Surrogate-model predictions

monoclinic HfO2 (space group P21/c), Mn on Hf's site next to Sn on Hf's site / surrogate HSE06 (remark: shallow levels aren't counted) / transition level below conduction band (-2/-4): 0.8 eV
α-quartz SiO2, K_Si substitution next to a Cu atom at an interstitial site / estimated HSE06 / equilibrium binding energy at the valence band's top: 0.28 eV